Machine-learning estimates, not calculations

| compound | symmetry | case | theory | rate-limiting migration barrier [eV] |
|---|---|---|---|---|
| ZnS | F-43m | La migration by the vacancy mechanism, zinc-blende, on Zn's site, paired with a vacancy of Zn, charge -1 | ML-estimated r2SCAN | 1.77 |